Machine-learning estimates, not calculations

surrogate r2SCAN+rVV10 run on P63/mmc Hf(10-10) on I4/mmm Sr4P2O(101) (remark: this method failed a lab check: work of separation) finished: interface separation energy = 1.55 J m⁻²
surrogate r2SCAN+rVV10 run on film of Pt5Se4(001) on bcc W(100) finished: interface separation energy = 3.21 J m⁻²
surrogate r2SCAN+rVV10 run on film of ScVO4(100) on TbPO4(110) finished: interface separation energy = 0.98 J m⁻²
surrogate r2SCAN+rVV10 run on P-3m1 BaMg2As2(0001) on F-43m BeS(111)B finished: interface separation energy = 0.87 J m⁻²
surrogate r2SCAN+rVV10 run on film of Au(111) on FeSn(20-21) finished: interface separation energy = 2.24 J m⁻²
surrogate r2SCAN+rVV10 run on P4/mmm TiAl(110) on Fm-3m GeTe(110) (remark: this method failed a lab check: work of separation) finished: interface separation energy = 1.86 J m⁻²
surrogate r2SCAN+rVV10 run on P41212 Ti5Si4(100) on Fm-3m K2PtCl6(111) (remark: this method failed a lab check: work of separation) finished: interface separation energy = 1.81 J m⁻²
surrogate r2SCAN+rVV10 run on film of CuInSe2(110) on KZnF3(110) finished: interface separation energy = 0.76 J m⁻²
surrogate r2SCAN+rVV10 run on film of NiGe(011) on Er(10-11) finished: interface separation energy = 3.44 J m⁻²
surrogate r2SCAN+rVV10 run on film of YGa2(0001) on rhombohedral InSe(0001) (remark: this method failed a lab check: work of separation) finished: interface separation energy = 2.53 J m⁻²
surrogate r2SCAN+rVV10 run on R32 Ni3S2(21-31) on R-3m RbLuS2(10-14) (remark: this method failed a lab check: work of separation) finished: interface separation energy = 0.86 J m⁻²
surrogate r2SCAN+rVV10 run on F-43m InP(110) on Fddd Ag2SeO4(011) finished: interface separation energy = 1.14 J m⁻²
surrogate r2SCAN+rVV10 run on P-62m Pd2Si(0001) on Pm-3m VTc(111) finished: interface separation energy = 4.02 J m⁻²
surrogate r2SCAN+rVV10 run on film of Ti2AlC(0001) on Nb3Te4(10-10) finished: interface separation energy = 2.43 J m⁻²
surrogate r2SCAN+rVV10 run on film of FePd(001) on InGaSb2(001) [zincblende (100)] (remark: this method failed a lab check: work of separation) finished: interface separation energy = 2.66 J m⁻²
surrogate r2SCAN+rVV10 run on film of Sr2Ru3O10(100) on Bi2O2Se(112) (remark: this method failed a lab check: work of separation) finished: interface separation energy = 1.16 J m⁻²
surrogate r2SCAN+rVV10 run on film of Co2B(110) on CaCrO4(100) (remark: this method failed a lab check: work of separation) finished: interface separation energy = 1.9 J m⁻²
surrogate r2SCAN+rVV10 run on film of ScSi(010) on Ba3SnO(111) finished: interface separation energy = 1.39 J m⁻²
surrogate r2SCAN+rVV10 run on Pmc21 AlGaN2(110) [wurtzite (10-10)] on Pna21 ZnGeN2(100) finished: interface separation energy = 4.08 J m⁻²
surrogate r2SCAN+rVV10 run on film of Fe2B(211) on TiSi(110) finished: interface separation energy = 3.38 J m⁻²
surrogate r2SCAN+rVV10 run on film of TiSi(001) on MoC(10-11) finished: interface separation energy = 3.67 J m⁻²
surrogate r2SCAN+rVV10 run on film of ZrRu(110) on Ta2Se(001) finished: interface separation energy = 1.6 J m⁻²
surrogate r2SCAN+rVV10 run on Ir(001) on a CaMoO4(001) substrate (remark: this method failed a lab check: a work of adhesion's change between two substrates) finished: work of interfacial separation per unit area = 1.18 J m⁻²
surrogate r2SCAN+rVV10 run on film of Ti2AlN(10-10) on Be(0001) finished: interface separation energy = 2.08 J m⁻²
surrogate r2SCAN+rVV10 run on Fm-3m ZrC(100) on Pnma SrCaSi(100) (remark: this method failed a lab check: work of separation) finished: interface separation energy = 0.98 J m⁻²
surrogate r2SCAN+rVV10 run on P63/mmc Co(0001) on Fm-3m ThGe(100) finished: interface separation energy = 3.14 J m⁻²
surrogate r2SCAN+rVV10 run on film of TiTc(110) on NbIr(110) finished: interface separation energy = 5.21 J m⁻²
surrogate r2SCAN+rVV10 run on Pnma ZrGe(001) on R-3m KDyS2(0001) (remark: this method failed a lab check: work of separation) finished: interface separation energy = 0.62 J m⁻²
surrogate r2SCAN+rVV10 run on film of SrGa4(103) on CuAl(11-2) finished: interface separation energy = 1.9 J m⁻²
surrogate r2SCAN+rVV10 run on film of Mn2Au(110) on BaCu2O2(001) (remark: this method failed a lab check: work of separation) finished: interface separation energy = 1.24 J m⁻²
surrogate r2SCAN+rVV10 run on Sc(0001) on a N-terminated Ta2N(0001) substrate (remark: this method has passed no lab check, and failed one on pairs that react) finished: work of interfacial separation per unit area = 4.46 J m⁻²
surrogate r2SCAN+rVV10 run on film of SrSi6N8(010) on BaSb2O6(10-11) finished: interface separation energy = 1.6 J m⁻²